Estimated by a model fitted to DFT

| Crystal | Space group | System | Theory | Migration barrier [eV] |
|---|---|---|---|---|
| ZrO2 | P21/c | Ru migration by the interstitial mechanism, monoclinic, charge +3 | ML-r2SCAN | 3.21 |
| Si3N4 | P63/m | Fe migration by the interstitial mechanism, β-phase, charge +2 | surrogate r2SCAN | 0.32 |
| SiC | P63mc | As migration by the vacancy mechanism, 4H, on C's site, paired with a vacancy of C, charge 0 | estimated r2SCAN | 4.25 |
| CaF2 (calcium fluoride) | Fm-3m | interstitial Cr diffusion, fluorite-type, triply positive | surrogate HSE06 | 2.3 |
| TaC (tantalum carbide) | Fm-3m | migration of the Zr_Ta–V_Ta pair, rock-salt | ML-estimated r2SCAN | 5.07 |
| Si2N2O | Cmc21 | W migration by the interstitial mechanism, orthorhombic, charge +1 | estimated r2SCAN | 0.82 |
| LiTaO3 (lithium tantalate) | R3c | interstitial Au diffusion, rhombohedral, singly negative | surrogate r2SCAN | 1.14 |
| GaAs (gallium arsenide) | F-43m | migration of the F_As–V_As pair, zinc-blende, singly negative | surrogate HSE06 | 2.52 |
| Al2O3 (alumina) | C2/m | interstitial C diffusion, θ-phase, net charge 0 | estimated r2SCAN | 1.55 |
| AlN (aluminum nitride) | P6_3mc | interstitial C diffusion, wurtzite, net charge +4 | ML-predicted r2SCAN | 1.92 |
| Si | Fd-3m | Y migration by the vacancy mechanism, diamond-cubic, on Si's site, paired with a vacancy of Si, charge +1 | surrogate r2SCAN | 2.45 |
| ZnS (zinc sulfide) | F-43m | interstitial Hf diffusion, zinc-blende, net charge 0 | ML-r2SCAN | 1.31 |
| ZrSiO4 (zirconium silicate) | I4_1/amd | interstitial S diffusion, zircon-type, doubly positive | ML-predicted r2SCAN | 1.33 |
| SiO2 (silica) | P3_221 | interstitial H diffusion, α-quartz, singly negative | ML-predicted HSE06 | 0.76 |
| YF3 (yttrium fluoride) | Pnma | interstitial Co diffusion, orthorhombic, net charge 0 | ML-predicted r2SCAN | 0.65 |
| GeO2 (germanium dioxide) | P3_121 | interstitial Pt diffusion, α-quartz, singly positive | ML-predicted r2SCAN | 0.73 |
| ZnSe (zinc selenide) | F-43m | interstitial In diffusion, zinc-blende, singly positive | estimated HSE06 | 0.97 |
| C (carbon) | Fd-3m | interstitial Nb diffusion, diamond-cubic, net charge 0 | surrogate r2SCAN | 2.92 |
| Sc2O3 | Ia-3 | Be migration by the vacancy mechanism, bixbyite, on Sc's site, paired with a vacancy of Sc, charge -4 | surrogate r2SCAN | 1.98 |
| Ga2O3 (gallium oxide) | C2/m | migration of the As_O–V_O pair, β-phase, singly negative | surrogate r2SCAN | 3.74 |
| GaSb | F-43m | Sn migration by the interstitial mechanism, zinc-blende, charge 0 | ML-estimated HSE06 | 0.84 |
| TiO2 (titanium dioxide) | I4_1/amd | migration of the F_O–V_O pair, anatase, singly positive | ML-predicted r2SCAN | 2.35 |
| HfO2 (hafnium oxide) | P2_1/c | interstitial Br diffusion, monoclinic, triply positive | ML-predicted HSE06 | 2.5 |
| InGaAs2 | P-4m2 | W migration by the interstitial mechanism, ordered zinc-blende, charge 0 | ML-HSE06 | 0.88 |